Estimated by a model fitted to DFT

Calculations on P6_3mc Ru7B3(10-10)/P6_3/mmc Zr2InN(0001) with ML-estimated r2SCAN+rVV10 yield a work of separation of 5.38 J/m².
Calculations on I4/mmm K2MgH4(001)/I-42d MgGeP2(110) with ML-estimated r2SCAN+rVV10 yield a work of separation of 0.49 J/m².
Calculations on Fm-3m Cu(111)/P4/nmm TmOI(001) with ML-estimated r2SCAN+rVV10 (remark: this method failed a lab check: work of separation) yield a work of separation of 0.53 J/m².
With ML-estimated r2SCAN+rVV10, we obtain for P-3m1 SrMg2N2(0001) on 4H SiC(0001)A a work of separation of 2.86 J/m².
With ML-estimated r2SCAN+rVV10, we obtain for R-3m PtCoO2(0001) on Pm-3m Ni3Si(110) a work of separation of 5.64 J/m².
Calculations on P2_1/m NbSe3(10-1)/C2/m As2Te3(100) with ML-estimated r2SCAN+rVV10 (remark: this method failed a lab check: work of separation) yield a work of separation of 0.2 J/m².
With ML-estimated r2SCAN+rVV10, we obtain for P6/mmm TiB2(0001)/Pm-3n Nb3Sn(100) a work of separation of 4.49 J/m².
Calculations on Cmcm LaRh(111)/I4/mcm Mo2B(211) with ML-estimated r2SCAN+rVV10 yield a work of separation of 3 J/m².
Calculations on I-42d CuGaS2(110)/F-43m InP(110) with ML-estimated r2SCAN+rVV10 yield a work of separation of 0.54 J/m².
Calculations on Pnma TiSi(210)/C2/m CoGe(100) with ML-estimated r2SCAN+rVV10 yield a work of separation of 2.89 J/m².
Calculations on Ga(010) in contact with SrMoO4(112) with ML-estimated r2SCAN+rVV10 (remark: this method failed a lab check: a work of adhesion's change between two substrates) yield a work of separation of 0.66 J/m².
With ML-estimated r2SCAN+rVV10, we obtain for P-3m1 TiSe2(0001)/I-42m Ag2BaGeS4(110) (remark: this method failed a lab check: work of separation) a work of separation of 0.45 J/m².